# Approximate values from a learned model for materials that may not exist

compound; space group; case; functional; remark; result
single-layer platinum ditelluride/Td-MoTe2; -; -; ML-r²SCAN+rVV10 with HSE06 band edges; this method failed a lab check; electron barrier height 0.8 eV
orthorhombic CrO2F2; Cmcm, orthorhombic; 300 K; ML-r²SCAN+rVV10; -; lattice thermal conductivity κ_pure of isotopically pure material 2.9 W/mK
rhombohedral Bi3Nb3TeO14; R3, rhombohedral; -; ML-DFT-r2SCAN; -; effective mass of a hole (m*h) 3.1 m0
monoclinic CuAuTe2; C2/m, monoclinic; -; ML-PBEsol+SOC; -; resistivity ρ at 300 K 36 micro-ohm cm